Surrogate-model predictions

{"compound": "TiN(100) [Fm3̄m]/NiSb(101̄1) [P6₃/mmc] interface", "method": "ML-estimated r2SCAN+rVV10", "work of separation W_sep [J/m²]": 1.98}
{"compound": "PbS(110) [Fm3̄m]/Mg₃P₂(110) [Ia3̄] interface", "method": "ML-estimated r2SCAN+rVV10", "work of separation W_sep [J/m²]": 1.12}
{"compound": "TiAl(101) bonded to Sn-terminated CaSnO₃(010)", "method": "ML-estimated r2SCAN+rVV10", "remark": "this method failed a lab check: a work of adhesion's change between two substrates", "work of separation W_sep [J/m²]": 3.62}
{"compound": "AlB₂(0001) [P6/mmm]/Na₂PtO₂(011) [Immm] interface", "method": "ML-estimated r2SCAN+rVV10", "remark": "this method failed a lab check: work of separation", "work of separation W_sep [J/m²]": 0.9}
{"compound": "W₅Si₃(101) [I4/mcm]/Os(0001) [P6₃/mmc] interface", "method": "ML-estimated r2SCAN+rVV10", "work of separation W_sep [J/m²]": 5.52}
{"compound": "Bi₃Se₄(0001) [R3̄m]/CuAl(001) [C2/m] interface", "method": "ML-estimated r2SCAN+rVV10", "work of separation W_sep [J/m²]": 1.23}
{"compound": "Ag(111) on SrSnO3(001) (orthorhombic perovskite structure)", "method": "ML-estimated r2SCAN+rVV10", "remark": "this method failed a lab check: a work of adhesion's change between two substrates", "work of separation W_sep [J/m²]": 1.05}
{"compound": "DyH₂(111) [Fm3̄m]/Sn(110) [I4₁/amd] interface", "method": "ML-estimated r2SCAN+rVV10", "work of separation W_sep [J/m²]": 1.32}
{"compound": "I4/mmm TiGa3(001) on Pnma Sr2Ge(001)", "method": "ML-estimated r2SCAN+rVV10", "remark": "this method failed a lab check: work of separation", "work of separation W_sep [J/m²]": 1.36}
{"compound": "ScGe(001) [Cmcm]/CsCuO(110) [Cmcm] interface", "method": "ML-estimated r2SCAN+rVV10", "remark": "this method failed a lab check: work of separation", "work of separation W_sep [J/m²]": 0.48}
{"compound": "Bi(0001) on MoC(10−11) (tungsten carbide structure)", "method": "ML-estimated r2SCAN+rVV10", "remark": "this method has passed no lab check, and failed one on pairs that react", "work of separation W_sep [J/m²]": 1.35}
{"compound": "P63/mmc Cr2AlC(0001) on Pa-3 PdAs2(111)", "method": "ML-estimated r2SCAN+rVV10", "work of separation W_sep [J/m²]": 3.63}
{"compound": "Ti₉Se₂(010) [Pbam]/InTaO₄(111̄) [P2/c] interface", "method": "ML-estimated r2SCAN+rVV10", "remark": "this method failed a lab check: work of separation", "work of separation W_sep [J/m²]": 2.17}
{"compound": "La(001) bonded to ZrC(110)", "method": "ML-estimated r2SCAN+rVV10", "remark": "this method has passed no lab check, and failed one on pairs that react", "work of separation W_sep [J/m²]": 3.38}
{"compound": "Fm-3m Au(100) on Fm-3m SrCl2(111)", "method": "ML-estimated r2SCAN+rVV10", "remark": "this method failed a lab check: work of separation", "work of separation W_sep [J/m²]": 0.44}
{"compound": "Sb₂Te(0001) [P3̄m1]/InP(111)B [F4̄3m] interface", "method": "ML-estimated r2SCAN+rVV10", "remark": "this method failed a lab check: work of separation", "work of separation W_sep [J/m²]": 0.38}
{"compound": "AuZn(100) [Pm3̄m]/TaO₂(110) [P4₂/mnm] interface", "method": "ML-estimated r2SCAN+rVV10", "work of separation W_sep [J/m²]": 1.54}
{"compound": "Ta(110) [Im3̄m]/RuGe(100) [P2₁3] interface", "method": "ML-estimated r2SCAN+rVV10", "remark": "this method failed a lab check: work of separation", "work of separation W_sep [J/m²]": 4.47}
{"compound": "AlB₂(101̄2) [P6/mmm]/ScAl₃(110) [Pm3̄m] interface", "method": "ML-estimated r2SCAN+rVV10", "work of separation W_sep [J/m²]": 2.51}
{"compound": "I4/mmm TiAl3(001) on Im-3 IrAs3(100)", "method": "ML-estimated r2SCAN+rVV10", "remark": "this method failed a lab check: work of separation", "work of separation W_sep [J/m²]": 2.48}
{"compound": "Co(111) [Fm3̄m]/CdS(101̄0) [P6₃mc] interface", "method": "ML-estimated r2SCAN+rVV10", "remark": "this method failed a lab check: work of separation", "work of separation W_sep [J/m²]": 1.45}
{"compound": "YCuO₂(101̄0) [P6₃/mmc]/CuAlS₂(101) [I4̄2d] interface", "method": "ML-estimated r2SCAN+rVV10", "work of separation W_sep [J/m²]": 0.82}
{"compound": "ZrSi(010) [Cmcm]/NbIr(110) [P4/mmm] interface", "method": "ML-estimated r2SCAN+rVV10", "work of separation W_sep [J/m²]": 4.07}
{"compound": "CuZn(110) bonded to LaAlO₃(101̄0)", "method": "ML-estimated r2SCAN+rVV10", "remark": "this method failed a lab check: a work of adhesion's change between two substrates", "work of separation W_sep [J/m²]": 0.82}